Estimated by a model fitted to DFT

According to ML-estimated r²SCAN+rVV10, CuPd(110) on top of ReO3(110) (remark: this method has passed no lab check, and failed one on pairs that react) has a work of separation W_sep of 0.9 J/m2.
According to ML-estimated r²SCAN+rVV10, the CoGe2(111)/MnPt(110) interface has a work of separation W_sep of 3 J/m2.
At the ML-estimated r²SCAN+rVV10 level, the NbB(001)/fcc Co(111) interface shows a work of separation W_sep of 4.2 J/m2.
According to ML-estimated r²SCAN+rVV10, the NbRh3(111)/Nb2AlC(0001) interface has a work of separation W_sep of 5.5 J/m2.
According to ML-estimated r²SCAN+rVV10, Fm-3m LiI(100) on F-43m AlP(110) has a work of separation W_sep of 0.4 J/m2.